Estimated by a model fitted to DFT

alpha-quartz SiO2 (P3221), Ge on Si's site next to P on Si's site | surrogate HSE | binding energy (positive if they attract) (between neutral defects) 0.66 eV
zinc-blende GaAs, Fᵢ–Cᵢ complex | ML-HSE | binding energy (positive if they attract) (C_i(+1) + F_i(-1) → C_i–F_i(0)) 1.07 eV
o-HfO₂ (Pca2₁), Sc_Hf–P_O complex | ML-estimated HSE | binding energy (positive if they attract) (P_O(+5) + Sc_Hf(-1) → P_O–Sc_Hf(+4)) 1.61 eV
4H-SiC, Zn_C–N_C complex | ML-estimated HSE | binding energy (positive if they attract) (Fermi level at mid-gap) 1.1 eV
α-Al2O3 (R-3c), Mg on Al's site next to Mg on Al's site | ML-HSE | binding energy (positive if they attract) (between neutral defects) 0.46 eV